Calculated results with some random noise added

Sb interstitial migration in anatase titanium dioxide (charge state +5) was studied in approximate r²SCAN (remark: In r2SCAN a form with the displaced host atom further from the guest, or the host further rearranged, lies up to 0.4 eV below the lowest compact form), where its migration energy (Em) for three-dimensional transport equals 1.95 eV. Zn on the In site paired with Cd on the In site (ZnIn–CdIn) in zinc-blende indium phosphide was studied in approximate HSE06 (remark: the host may rearrange around Cd_In–Zn_In(0); Cd_In–Zn_In(-1) may not be converged), where its E(0/−1) - E_VBM equals 0.37 eV.